Output of a DFT surrogate for known or invented materials (not calculations)

We ran ML-RPBE on the (001) surface of Pr2RuNiSi2 in P-4m2 and found that its hydrogen adsorption energy calculated with the RPBE functional is -0.14 eV.

When BaSi on a-SiO2 is calculated with ML-r²SCAN (remark: a learned potential made the glass; this method failed a lab check), the effective metal work function is 2.82 eV.

We ran ML-r²SCAN on monoclinic NaCa3Si2N5 in C2/c, #15 and found that its hole effective mass is 1.79 m0.

When monoclinic Zr8TiZn6Fe2 in P2/m, #10 is calculated with ML-r²SCAN, the predicted bandgap energy is 0.00 eV.

We ran ML-r2SCAN+rVV10 on triclinic Tl4Nb2S11 (132) in P-1, #2 (from the bulk band edges) and found that its ionization potential (IP) is 5.14 eV.

When FeAl on Si(111) is calculated with ML-r²SCAN, the interface energy per unit area is 0.48 J m⁻².

When the (0001) surface of Zr12Au4C9Ge6 in P-3 is calculated with ML-RPBE, the hydrogen adsorption energy calculated with the RPBE functional is 0.16 eV.

When orthorhombic F3Pd2Bi3 in Cmcm, #63 is calculated with ML-r2SCAN+rVV10, the plasma frequency is 3.20 eV.

We ran ML-r²SCAN on trigonal CsKB3HSe6 in P-3, #147 and found that its high-frequency dielectric constant ε∞ (r2SCAN) is 4.02.

When monoclinic K3Tl2AcO6 in C2/m, #12 is calculated with ML-r2SCANh, the predicted bandgap energy is 2.27 eV.

We ran ML-r2SCAN+rVV10 on a neutral Ag vacancy in BaAg3GaSe4 in C2/m (Ag-rich) and found that its E_form is 0.25 eV.

When triclinic GeSF8 in P1, #1 is calculated with ML-r2SCAN+rVV10, the predicted bandgap energy is 5.24 eV.

We ran ML-r²SCAN on the (100) surface of AuRh2Se4 in Fd-3m and found that its E_surf is 0.64 J m⁻².

When PtSi3 on a-ZrO2 is calculated with ML-r²SCAN (remark: a learned potential made the glass), the work of separation W_sep without relaxation is 2.27 J m⁻².

When Ca2PN3 in Cmc21 is calculated with ML-r²SCAN, the optical dielectric constant is 4.54.

When glassy GeMgOxNy (Ge:Mg = 82:18, O:N = 94:6) is calculated with an ML model of a learned potential, the specific mass is 3.46 g cm⁻³.